Machine-learning estimates, not calculations

diamond-cubic Ge [Fd-3m], Si on Ge's site next to Zn on Ge's site by ML-HSE -> binding energy (positive if they attract) (between neutral defects) -0.05 eV
alpha-gallium mononitride, complex of Mn on the Ga site and Cr in an interstitial position by ML-estimated HSE -> binding energy (positive if they attract) (between neutral defects) 2.68 eV
hexagonal beryllium monoxide (BeO) [P6$_3$mc], W diffusing interstitially, wurtzite, q = +2 by ML-HSE -> migration barrier 2.25 eV
diamond cubic elemental silicon [Fd$\bar{3}$m], complex of Pd on a lattice site and Te on a lattice site by ML-predicted HSE -> binding energy (positive if they attract) (Fermi level at mid-gap) 1.17 eV
YOF [R-3m], W migration by the interstitial mechanism, rhombohedral, charge +2 by estimated HSE -> migration barrier 1.71 eV
quartz-type germanium(IV) oxide, complex of B on the Ge site and F in an interstitial position by estimated HSE (remark: shallow levels aren't counted) -> transition level above valence band (-1/-2) 3.53 eV
cubic titanium(IV) carbide (TiC) [Fm$\bar{3}$m], Au–vacancy pair moving on the Ti sublattice, rock-salt by ML-estimated r²SCAN -> migration barrier 5.4 eV
zinc-blende indium monophosphide [F$\bar{4}$3m], complex of Hf on the In site and Ti on the In site by ML-HSE (remark: shallow levels aren't counted) -> transition level below conduction band (+2/+1) 0.61 eV
beta-trisilicon tetranitride, complex of Se on the N site and Y on the Si site by ML-HSE -> binding energy (positive if they attract) (between neutral defects) 4.87 eV
β-gallium sesquioxide [C2/m], complex of Sc on the Ga site and Ti on the Ga site by ML-HSE -> binding energy (positive if they attract) (Sc_Ga(0) + Ti_Ga(+1) → Sc_Ga–Ti_Ga(+1)) 0.11 eV
zircon-type hafnium(IV) silicate, complex of La on the Hf site and Te on the O site by surrogate HSE (remark: shallow levels aren't counted) -> transition level above valence band (+3/+2) 1.17 eV
alpha-Al2O3 [R-3c], N on O's site next to S on O's site by ML-HSE -> binding energy (positive if they attract) (N_O(-1) + S_O(0) → N_O–S_O(-1)) 0.03 eV